At the ML-r2SCAN level, a (310)-oriented surface of monoclinic copper zirconium oxide (CuZr2O5) (C2/c) shows a surface energy of 1.13 J/m².

According to ML-r2SCAN+rVV10 with HSE06 band edges, O vacancy in NaCl·2H2O (P21/c) (in the growth that favours it most) (remark: further charges may be stable) has a formation energy with Fermi level in mid gap of 1.62 eV.